Values estimated by a neural network for known or invented materials (not simulated directly)

Compound, Method, Valence offset (film less substrate) [eV]
R-3m Cs2O(0001) on P-3c1 Mg4Ta2O9(0001), ML-r2SCAN+rVV10 with HSE06 band edges, 3.38
film of monoclinic zirconium triselenide (001) on rhombohedral SrZrN2(10-14), ML-r2SCAN+rVV10 with HSE06 band edges, -0.42